Estimated by a model fitted to DFT

Task: estimate the estimated DFT-HSE06 result for the Si_{Al}–Be_{Al} complex in alpha-Al2O3.
Answer: E_bind (positive means attraction) for Be_{Al}′ + Si_{Al}′ -> (Be_{Al}–Si_{Al})′′ 0.02 eV